Estimated by a model fitted to DFT

formula & space group & case & theory & remark & result \\
\hline
zinc-blende aluminum arsenide & F-43m & Ba on the Al site next to Li on the Al site & ML-estimated DFT-HSE06 & shallow levels aren't counted & trap depth E_c − E_t (+1/0) 1.69 eV \\
alpha-tin monoxide & P4/nmm & Si on the Sn site next to a F interstitial defect & ML-predicted DFT-HSE06 & - & complex binding energy (Fermi energy at the valence band edge, > 0 is attractive) 0.45 eV \\
monoclinic HfO2 & P21/c & Ti on Hf's site next to interstitial H & estimated DFT-HSE06 & shallow levels aren't counted & trap level E_t − E_v (-2/-3) 5.58 eV \\
beryllium oxide (BeO) & P63mc & Fe_{i} migration, wurtzite, triply positive & ML-DFT-HSE06 & - & migration barrier 1.53 eV \\
sinoite (disilicon dinitride oxide) & - & C on the O site next to Lu on the Si site & ML-predicted DFT-HSE06 & - & complex binding energy (C_{O}[0] + Lu_{Si}[-1] ⇌ (C_{O}–Lu_{Si})[-1], > 0 is attractive) -0.17 eV \\
zircon-type hafnium silicate & - & Si-site vacancy next to a K interstitial defect & estimated DFT-HSE06 & - & complex binding energy (V_{Si}[-1] + K_{i}[+1] ⇌ (V_{Si}–K_{i})[0], > 0 is attractive) 2.99 eV \\
wurtzite ZnO & P63mc & P on Zn's site next to Zr on Zn's site & ML-DFT-HSE06 & - & complex binding energy (P_{Zn}[+3] + Zr_{Zn}[+2] ⇌ (P_{Zn}–Zr_{Zn})[+5], > 0 is attractive) -2.09 eV \\
monoclinic zirconium dioxide & P21/c & N on the O site next to a Zr-site vacancy & estimated DFT-HSE06 & - & complex binding energy (N_{O}[-1] + V_{Zr}[-1] ⇌ (N_{O}–V_{Zr})[-2], > 0 is attractive) 2.28 eV \\
hexagonal lanthana & - & Cl on the O site next to N on the O site & estimated DFT-HSE06 & - & complex binding energy (Cl_{O}[+1] + N_{O}[+4] ⇌ (Cl_{O}–N_{O})[+5], > 0 is attractive) 0.02 eV \\
ordered Hf0.5Zr0.5O2 & Pc & La on the Zr site next to a K interstitial defect, ordered alloy structure & ML-predicted DFT-HSE06 & - & complex binding energy (La_{Zr}[0] + K_{i}[+1] ⇌ (La_{Zr}–K_{i})[+1], > 0 is attractive) 0.17 eV \\
4H-silicon carbide & - & B on the Si site next to Zn on the C site & ML-estimated DFT-HSE06 & shallow levels aren't counted & trap level E_t − E_v (+1/0) 0.8 eV \\
alpha-gallium nitride & - & C on the N site next to Zr on the Ga site & ML-DFT-HSE06 & shallow levels aren't counted & trap level E_t − E_v (+1/0) 0.34 eV \\
beta-gallium(III) oxide & C2/m & Cu interstitial defect next to a Li interstitial defect & surrogate DFT-HSE06 & - & complex binding energy (Cu_{i}[+2] + Li_{i}[+1] ⇌ (Cu_{i}–Li_{i})[+3], > 0 is attractive) -0.56 eV \\
α-aluminum oxide & - & C on the Al site next to Sn on the Al site & ML-estimated DFT-HSE06 & - & complex binding energy (C_{Al}[-2] + Sn_{Al}[-1] ⇌ (C_{Al}–Sn_{Al})[-3], > 0 is attractive) 2.42 eV \\
hexagonal boron nitride & - & Cu interstitial defect next to a Ni interstitial defect & estimated DFT-HSE06 & shallow levels aren't counted & trap level E_t − E_v (+2/+1) 1.11 eV \\
zinc-blende gallium phosphide & F-43m & Na on the Ga site next to S on the P site & surrogate DFT-HSE06 & - & complex binding energy (Na_{Ga}[-2] + S_{P}[+1] ⇌ (Na_{Ga}–S_{P})[-1], > 0 is attractive) 1.3 eV \\
YAG (Y3Al5O12) & Ia-3d & Cd_{i} migration, garnet, doubly positive & surrogate DFT-r2SCAN & - & migration barrier 0.62 eV \\
diamond cubic Si & Fd-3m & Pt on Si's site next to Ti on Si's site & ML-DFT-HSE06 & shallow levels aren't counted & trap depth E_c − E_t (+2/+1) 1.12 eV \\
wurtzite aluminum nitride & - & C on the N site next to Si on the N site & ML-predicted DFT-HSE06 & shallow levels aren't counted & trap level E_t − E_v (+3/+2) 0.84 eV \\
germania (GeO2) & P42/mnm & Co_{i} migration, rutile, net charge 0 & ML-predicted DFT-r2SCAN & - & migration barrier 0.36 eV \\
zinc selenide (ZnSe) & F-43m & diffusion of the C_{Se}-V_{Se} complex, zinc-blende, doubly positive & ML-estimated DFT-r2SCAN & - & migration barrier 1.73 eV \\
zinc-blende gallium arsenide & - & Ag on the Ga site next to Se on the As site & surrogate DFT-HSE06 & - & complex binding energy (Ag_{Ga}[-1] + Se_{As}[+1] ⇌ (Ag_{Ga}–Se_{As})[0], > 0 is attractive) 0.68 eV \\
titanium dioxide (TiO2) & I41/amd & diffusion of the Zn_{Ti}-V_{Ti} complex, anatase, net charge -6 & surrogate DFT-r2SCAN & - & migration barrier 2.08 eV \\
C & Fd-3m & Cr migration by the interstitial mechanism, diamond-cubic, charge +1 & estimated DFT-HSE06 & - & migration barrier 1.55 eV \\